1. Zr3SiP [#63]: ML-r²SCAN intensity reflection coefficient at 650 nm 51 %
2. Fe2AlGeSi [Fmmm]: ML-r²SCAN intensity reflection coefficient at 650 nm 47 %